# Output of a DFT surrogate for materials that may not exist

Crystal & Symmetry & Theory & C$_{66}$ [GPa] \\
\hline
Bi$_6$Sn$_3$Ti$_3$B$_2$O$_{24}$ & Pc, no. 7 & ML-r2SCAN meta-GGA & 61.8 \\
La2CuAuZn6 & P4mm & ML-r2SCAN meta-GGA & 11.6 \\
Cs$_2$MoO$_6$S & Pnma, no. 62 & ML-r2SCAN meta-GGA & 11.6 \\
AlMoP & Pnma, no. 62 & ML-r2SCAN meta-GGA & 154.8 \\
Ti2Pd3Si2 & P21/c & ML-r2SCAN meta-GGA & 81.5 \\
HfOSe & P4/nmm & ML-r2SCAN meta-GGA & 113.6 \\
Ga$_3$RuHfY$_2$Ge$_2$ & Amm2, no. 38 & ML-r2SCAN meta-GGA & 86.6 \\
Zn$_7$AgTi$_2$ & P-4m2, no. 115 & ML-r2SCAN meta-GGA & 44.8 \\
monoclinic Nd6PdSe3S2 & C2/m & ML-r2SCAN meta-GGA & 35.3 \\
Zn$_3$CuLa$_4$ & P4/mmm, no. 123 & ML-r2SCAN meta-GGA & 31.1 \\
MnLi$_5$O$_4$ & Pmn2$_1$, no. 31 & ML-r²SCAN+U and HSE06 & 58.9 \\
Ag$_3$As$_3$SeS$_2$O$_3$ & Cm, no. 8 & ML-r2SCAN meta-GGA & 9.8 \\
Pt$_9$Ag$_3$TiYBa$_9$ & Cmmm, no. 65 & ML-r2SCAN meta-GGA & 19.2 \\
Mn$_3$Ge$_5$ & P-4n2, no. 118 & ML-r2SCAN meta-GGA & 64.3 \\
RbGdW2O8 & I4mm & ML-r2SCAN meta-GGA & 27.5 \\
Ru$_4$Tb$_3$Si$_{12}$ & Cmce, no. 64 & ML-r2SCAN meta-GGA & 99.6 \\
Sn$_3$Zn$_3$Y$_2$ & Pmmm, no. 47 & ML-r2SCAN meta-GGA & 36.9 \\
YRh3In4 & P4/mmm & ML-r2SCAN meta-GGA & 41.1 \\
TiCu$_2$KSe$_4$ & Ama2, no. 40 & ML-r2SCAN meta-GGA & 7.1 \\
ZnPdSr$_4$ & P4/mmm, no. 123 & ML-r2SCAN meta-GGA & 13.7 \\
RhYbP$_5$ & P4/mmm, no. 123 & ML-r2SCAN meta-GGA & 61.3 \\
CoPd8 & I4/mmm & ML-r2SCAN meta-GGA & 35.2 \\
ZnCsBS$_3$ & C2/c, no. 15 & ML-r2SCAN meta-GGA & 10.1 \\
Zn$_3$GaSr$_4$ & Pmm2, no. 25 & ML-r2SCAN meta-GGA & 18.7 \\
AgPt$_6$Mg$_5$ & Immm, no. 71 & ML-r2SCAN meta-GGA & 87.1 \\
InNdO$_3$ & Fmm2, no. 42 & ML-r²SCAN+U & 62.8 \\
NbSn3 & P21/m & ML-r²SCAN+rVV10 & 47.6 \\
Ag$_{13}$Cu$_{13}$Mn$_4$ & P-1, no. 2 & ML-r2SCAN meta-GGA & 46.8 \\
Cu2Zn3GaAl4 & P-4m2 & ML-r2SCAN meta-GGA & 46.6 \\
Ni$_2$ZnSc$_3$ & P4/mmm, no. 123 & ML-r2SCAN meta-GGA & 54.9 \\
Y2GaZnC & P4/mmm & ML-r2SCAN meta-GGA & 45.4 \\
SrCoGe & P4/nmm & ML-r²SCAN+rVV10 & 43.0 \\